- rhombohedral Ba6CaZrB6O18 (#148), N-on-O substitution, in the growth regime where the defect forms most readily: ML-r2SCAN with HSE06 band edges (remark: further charges may be stable) formation energy with Fermi level in mid gap 1.58 eV
- cubic Laves phase MgCu2(110)/cubic MgS(100) interface: ML-r2SCAN+rVV10 with HSE06 band edges (remark: this method failed a lab check) electron barrier 1.12 eV
- cubic CaS (#225), Ru-on-S substitution: ML-r2SCAN with HSE06 band edges (remark: further charges may be stable) transition level above valence band (0/-1) 2.27 eV
- tetragonal Mo5Si3(100)/hexagonal Hf3Al3C5(0001) interface: ML-r2SCAN+rVV10 (remark: this method failed a lab check) work of separation 3.34 J/m²
- orthorhombic Ti3Mo13 (#38): ML-r²SCAN plasma frequency 5.59 eV
- Sc3O5 (Pc): ML-r²SCAN electron effective mass 5.4 m_e
- tetragonal CuAgKSbS4 (#82), (101)-oriented surface: ML-r2SCAN+rVV10 ionization potential 4.23 eV
- interface between RuAl(110) and rutile-structured IrO2(100): ML-r2SCAN+rVV10 (remark: this method failed a lab check) work of separation 3.53 J/m²
- Zn2MnTe3 (Cc): ML-r2SCAN+rVV10 (remark: without LO-TO splitting) highest zone-center phonon 203 cm-1
- MgCu2-type HfMo2(110)/TaN(10-10) [P-6m2] interface: ML-r2SCAN+rVV10 (remark: this method failed a lab check) work of separation 3.75 J/m²
- hexagonal ZnCaOS (#186), F-on-S substitution: an ML model of the study of a defect (r2SCAN, against HSE06's band edges, with one trapped carrier's self-interaction removed) (remark: further charges may be stable) defect's formation energy in mid-gap, under the growth that favours it 1.26 eV
- Y8Al7RhO24 (P-1), (001) surface: ML-r²SCAN ionization potential 4.81 eV
- cubic MgSr2TeO6 (#225), (331)-oriented surface: ML-r²SCAN ionization potential 4.83 eV
- tetragonal AlGa2P3HCl (#99), (001)-oriented surface, from the bulk band edges: ML-r2SCAN+rVV10 ionization potential 6.39 eV
- tetragonal Y2Sc16Zn3Ga3B6Rh3 (#115): ML-r²SCAN plasma frequency 1.92 eV
- CaCd2Se3 (Imm2): ML-r2SCAN+rVV10 mean lattice thermal conductivity with one isotope of each element at 300 K by the Boltzmann equation in r2SCAN 2.24 W/(m K)
- orthorhombic Zn4CdTe4Se (#44): ML-HSE estimated band gap 2.02 eV
- triclinic Au2PdF6 (#2): ML-r2SCAN+rVV10 hole mass 3.04 m_e
- Ni2P/Ge(100) metal-semiconductor junction: ML-r²SCAN interface energy 0.84 J/m²
- TiRe/BP(001) metal-semiconductor junction: ML-r²SCAN interface energy 0.89 J/m²
- orthorhombic Bi4PdRhSr2 (#38), one rhodium and one palladium atom with their lattice sites swapped, charge: 0: ML-r²SCAN energy to exchange two nearby atoms 0.15 eV
- Ca3AlN3 (P21/c), C on N's site: ML-r2SCAN with HSE06 band edges (remark: further charges may be stable) transition level above valence band (0/-1) 1.67 eV
- junction between Cd0.75Mg0.25Te and Hg0.3125Cd0.625Mg0.0625Te, pseudomorphic on In0.75Al0.25Sb(110): ML-HSE06 + spin-orbit coupling (remark: this method failed a lab check) electron barrier from the first layer into the second -0.54 eV
- YTaO4 (C2/c), Ta on O's site: an ML model of the study of a defect (r2SCAN, against HSE06's band edges) (remark: further charges may be stable) defect's formation energy in mid-gap, under the growth that favours it 2.82 eV
- triclinic Pt3Ag9Ga8Zn2 (#1), one gallium and one platinum atom with their lattice sites swapped, charge: 0: ML-r²SCAN energy to exchange two nearby atoms 0.56 eV
- orthorhombic GaNdO3 (#62), neutral Ga vacancy, at the Ga-rich extreme: ML-r²SCAN formation energy 9.30 eV
- amorphous Ni52Ti34Hf14 oxide: ML-r2SCAN+rVV10 (remark: a learned potential made the glass) density 5.81 g/cm³
- orthorhombic V3NP (#63), (130)-oriented surface: ML-RPBE adsorption energy of N by RPBE -0.79 eV
- non-crystalline BaO-Ga2O3 (molar ratio 74.2:25.8): ML-r2SCAN+rVV10 (remark: a learned potential made the glass) formation energy -2.64 eV/atom
- monoclinic MoSe3 (#14), (001)-oriented surface, from the bulk band edges: ML-HSE ionization potential 5.37 eV
- tetragonal AlGa2MgSr (#119): ML-r²SCAN shear modulus 44.8 GPa
- non-crystalline Si0.95Al0.05O1.03N0.63: an ML model of a learned potential density 2.62 g/cm³